Calculated results with some random noise added

According to approximate HSE06, O occupying one P site next to Se substituting for P in zinc-blende InP (remark: the host may rearrange around O_P–Se_P(0)) has a binding energy of the 0 complex of 0.74 eV.
According to approximate HSE06, Cl in interstitial configuration carrying total charge +1 in zinc-blende GaP has a migration barrier (in all three dimensions) of 1.03 eV.